{"compound": "ZrBa₅N₄F₂", "space_group": "Amm2, No. 38", "system": "Ba self-interstitial", "method": "ML-r2SCAN with HSE06 band edges", "remark": "further charges may be stable", "transition level above valence band (+1/0) [eV]": 1.80}
{"compound": "bilayer TiGeTe", "method": "ML-r2SCAN+rVV10", "remark": "this method failed a lab check", "work of separation [J/m²]": 0.462}
{"compound": "Zr₃BaCs₃OF₁₅", "space_group": "Ima2, No. 46", "method": "ML-r2SCAN", "remark": "without LO-TO splitting", "highest zone-center phonon frequency [cm-1]": 718}
{"compound": "WO₃(010)/Ga(010) interface", "method": "ML-r2SCAN+rVV10 with HSE06 band edges", "electron barrier [eV]": -0.11}
{"compound": "SnS", "space_group": "P1, No. 1", "system": "temperature: 300", "method": "ML-r2SCAN+rVV10", "mean lattice thermal conductivity with one isotope of each element at 300 K by the Boltzmann equation in r2SCAN [W/(m K)]": 1.41}
{"compound": "Zr₂Er₂N₃", "space_group": "C2/m, No. 12", "system": "neutral vacancy on the N sublattice, N-rich limit", "method": "ML-r2SCAN", "formation energy [eV]": 4.50}
{"compound": "iron-zirconium-boron glass (40 at.% Fe, 25 at.% Zr and 35 at.% B)", "method": "ML-r2SCAN", "remark": "a learned potential made the glass", "density [g/cm³]": 6.67}
{"compound": "Na2HgO2", "space_group": "I4/mmm", "method": "ML-r2SCAN", "electronic permittivity by r2SCAN": 3.37}
{"compound": "amorphous In0.8Nb0.2O1.7 on In2AsP", "method": "ML-r2SCAN with hybrid band edges", "remark": "a learned potential made the glass; this method failed a lab check", "electron barrier [eV]": 0.39}
{"compound": "RhPt₄Bi₃Ag₄Zr₄", "space_group": "P4/nmm, No. 129", "method": "ML-r2SCAN", "formation energy [eV/atom]": -0.60}
{"compound": "Zn₂Sr₂Ba", "space_group": "P4/mbm, No. 127", "system": "migration of the Zn vacancy, path: the easiest", "method": "ML-r2SCAN on a learned potential's paths", "migration barrier [eV]": 0.90}
{"compound": "Fe₂Al₃Ti₅O₁₅F₅", "space_group": "Cm, No. 8", "system": "(112̄) surface plane, from the bulk band edges", "method": "ML-r2SCAN+rVV10", "ionization energy [eV]": 7.55}
{"compound": "P₄N₃Cl₁₁", "space_group": "R3, No. 146", "method": "ML-r2SCAN+rVV10", "estimated band gap [eV]": 3.77}
{"compound": "NaBr(100) on an YN(100) substrate", "method": "ML-r2SCAN+rVV10 with HSE06 band edges", "valence offset (film less substrate) [eV]": -3.03}
{"compound": "BaMoO₆Hf", "space_group": "P2₁/c, No. 14", "method": "ML-r2SCAN", "shear modulus [GPa]": 34.7}
{"compound": "KH₇Hf₃O₃", "space_group": "C2/m, No. 12", "method": "ML-r2SCAN+rVV10", "hole mass [m_e]": 0.92}
{"compound": "Gd₂Ti₂O₇(100)/SiSe₂(110) junction", "method": "ML-r2SCAN+rVV10", "remark": "this method failed a lab check", "work of separation [J/m²]": 0.30}
{"compound": "MoB₂(011̄2)/Cd(0001) interface", "method": "ML-r2SCAN+rVV10", "remark": "this method failed a lab check", "work of separation [J/m²]": 2.10}
{"compound": "Bi₄Ga₃Sc₉O₂₄", "space_group": "P2₁, No. 4", "method": "ML-r2SCAN", "mean lattice thermal conductivity with one isotope of each element at 300 K by the Boltzmann equation in r2SCAN [W/(m K)]": 2.50}
{"compound": "Bi₈Pd₃Ca₄", "space_group": "P4̄m2, No. 115", "system": "(112) surface plane", "method": "an ML model of the study of adsorption in HSE06+D4 (starting from r2SCAN's structures)", "adsorption energy of OH by HSE06+D4 [eV]": -0.80}
{"compound": "Mo/4H-SiC(0001̄) stack", "method": "ML-r2SCAN", "interface energy [J/m²]": 1.85}
{"compound": "Mo₃Ga/Si(001) stack, with C segregation", "method": "ML-r2SCAN with HSE06 band edges", "remark": "this method failed a lab check", "electron barrier [eV]": 0.50}
{"compound": "Cs₃AlTe₈Rh₃Au", "space_group": "R3̄m, No. 166", "system": "(0001) surface plane", "method": "ML-r2SCAN+rVV10", "surface energy [J/m2]": 0.38}
{"compound": "V", "space_group": "Im3̄m, No. 229", "system": "Ru in dilute solid solution", "method": "ML-r2SCAN", "heat of solution from its element [eV]": -1.29}
{"compound": "AlCoTb₃S₇", "space_group": "P6₃, No. 173", "method": "ML-r2SCAN", "hole mass [m_e]": 3.7}
{"compound": "Ho₂Ti₂O₇ in contact with AlGaAs₂", "method": "ML-r2SCAN with hybrid band edges", "remark": "a learned potential made the glass; this method failed a lab check; 4f levels left out", "electron barrier [eV]": 0.54}
{"compound": "SnAgCu₂P₇", "space_group": "P2₁/m, No. 11", "method": "ML-HSEsol", "estimated band gap [eV]": 0.95}
{"compound": "Ca3PdZn2", "space_group": "Pnma", "method": "ML-r2SCAN", "estimated band gap [eV]": 0.00}
{"compound": "Ti₈C₃Sb₄", "space_group": "C2/m, No. 12", "system": "(010) surface plane", "method": "an ML model of the study of adsorption in HSE06+D4 (starting from r2SCAN's structures)", "adsorption energy of NH3 by HSE06+D4 [eV]": -1.38}
{"compound": "K₂HfSc₆N₆", "space_group": "P3̄1m, No. 162", "system": "(21̄1̄2) surface plane", "method": "ML-r2SCAN+rVV10", "work function [eV]": 2.54}
{"compound": "SnS₂(0001)/AlSb(110) junction", "method": "ML-r2SCAN+rVV10", "remark": "this method failed a lab check", "work of separation [J/m²]": 0.27}
{"compound": "AcPbO₂Br", "space_group": "I4mm, No. 107", "method": "ML-r2SCAN+rVV10", "static dielectric constant": 21.4}